Formula; Space group; System; Method; Remark; Result
monoclinic LaAgMgTeO₆; P2₁, No. 4; -; ML-r2SCAN meta-GGA; -; shear modulus 58 GPa
rhombohedral ZnSnAsP; R3m, No. 160; -; ML-r2SCAN meta-GGA; -; shear modulus 36.3 GPa
tetragonal WSi₂(001)/monoclinic BaBiO₃(101̄) Schottky contact; -; -; ML-r2SCAN+rVV10 with HSE06 band edges; this method failed a lab check; electron barrier -0.12 eV
tetragonal Ca₂Sn₂Fe₂As₄O; I4/mmm, No. 139; -; ML-r2SCAN meta-GGA; -; plasma frequency 2.45 eV
monoclinic C₂H₆Zn; P2₁/c, No. 14; -; ML-r2SCAN+rVV10; -; hole mass 2.73 m_e
interface of CdSe₀.₆₂₅S₀.₃₇₅ with In₀.₃₁₂₅Al₀.₆₈₇₅As₀.₃₇₅Sb₀.₆₂₅ grown on GaSb(001); -; -; ML-HSE06 with spin–orbit coupling; this method failed a lab check; hole barrier from the first layer into the second -1.17 eV
MgGa₂O₄(001) with a Rh(111) overlayer; -; -; ML-r2SCAN+rVV10 with HSE06 band edges; -; electron barrier 1.90 eV
cubic Sr₃TeS₄; I4̄3m, No. 217; point defect Ga_{S}; an ML model of the study of a defect (r2SCAN, against HSE06's band edges, with one trapped carrier's self-interaction removed); further charges may be stable; defect's formation energy in mid-gap, under the growth that favours it 3.66 eV
Zr2Si on AlN(000-1); -; -; ML-r2SCAN meta-GGA; -; interface energy 1.97 J/m²
orthorhombic V₂MoO₈(010) on a cubic AlAs(100) substrate; -; -; ML-r2SCAN+rVV10 with HSE06 band edges; -; valence offset (film less substrate) -1.37 eV
rhombohedral K₂AgAsBr₆; R3̄, No. 148; -; ML-r2SCAN+rVV10; -; hole mass 0.45 m_e
amorphous SiO2/HfO2 with an oxide layer of 75% P and 25% Mg; -; -; ML-r2SCAN meta-GGA; "a learned potential made the glass; this method failed a lab check; the HfO2 is largely crystalline"; threshold shift -0.414 V
Ca7MgTiV14O45; P-1; -; ML-r2SCAN meta-GGA; -; electronic permittivity by r2SCAN 4.10
K in Rh at 600 K; -; -; ML-r2SCAN meta-GGA; -; free energy of segregation to grain boundaries -1.73 eV
trigonal Y₄In₄As₇P; P3, No. 143; point defect P_{As}, in the growth that favours it most; ML-r2SCAN with HSE06 band edges; further charges may be stable; formation energy with Fermi level in mid gap 0.01 eV
Rb3V3Pb3Se8O4; P21/m; (11-1) surface; ML-r2SCAN meta-GGA; -; surface energy 0.17 J/m2